Estimates, from a fitted model

For each compound: ML-estimated T_m [kelvin]; ML-estimated coefficient of thermal expansion [10⁻⁶/K]; ML-estimated bulk modulus B [GPa]; ML-estimated thermal conductivity k [W/(m K)]; ML-estimated hardness [gigapascals]
Na2Sn(PSe3)2 | 800, 22.9, 22, 0.79, 0.95
InNO<sub>3</sub> | 800, 22.6, 52, 2.4, 1.64
Cl<sub>3</sub>MnRb | 890, 26.8, 24, 1.2, 0.58
Ni<sub>3</sub>Se<sub>6</sub>Te | 970, 13.6, 73, 7.4, 3.33
MoN<sub>4</sub>Ni<sub>2</sub> | 1400, 9.9, 150, 11, 9.2
Ba<sub>2</sub>CF<sub>8</sub> | 800, 24.0, 38, 1.4, 1.27
K<sub>0.77</sub>Cs<sub>0.23</sub>Cl | 970, 39.0, 17, 2.3, 0.129
PbSe<sub>3</sub>Si | 1000, 14.0, 32, 0.66, 1.41
Sc<sub>2</sub>Al<sub>0.6</sub>Zn<sub>0.4</sub> | 1400, 12.6, 71, 9, 3.64
B<sub>3</sub>Na<sub>7</sub>O<sub>8</sub> | 1200, 23.0, 54, 2.4, 3.01
Cs2SeBr6 | 900, 42.6, 14, 0.50, 0.76
Cs<sub>2</sub>H<sub>12</sub>Hf<sub>9</sub>N<sub>18</sub>Sn | 1400, 10.2, 79, 2.5, 6.4
Si<sub>6</sub>Yb | 1300, 7.9, 100, 14, 8.1
DyH3 | 1400, 13.1, 90, 6.5, 6.7
In<sub>2.085</sub>Se<sub>0.15</sub>S<sub>2.85</sub> (Fd-3m, no. 227) | 1300, 12.1, 62, 1.7, 2.42
BI<sub>3</sub>La<sub>3</sub>N | 1400, 17.4, 38, 4.5, 2.69
In<sub>2</sub>S<sub>4</sub>Te | 990, 14.8, 24, 1.1, 1.71
Bi2Sr (Cmcm) | 1000, 18.4, 40, 11, 1.22
SrNd3Br11 | 900, 27.3, 29, 0.43, 0.86
Ru5Al (P-62m) | 2100, 7.8, 270, 30, 4.76
O<sub>6</sub>S<sub>2</sub>Zr (P2<sub>1</sub>/c, no. 14) | 960, 12.3, 33, 3.5, 4.19
Al<sub>6</sub>Pd | 1100, 16.0, 100, 46, 4.80
Na8ZrO6 (R-3) | 1500, 23.2, 62, 3.8, 2.52
Cl<sub>8</sub>K<sub>4</sub>PbZn | 760, 32.2, 19, 0.53, 0.64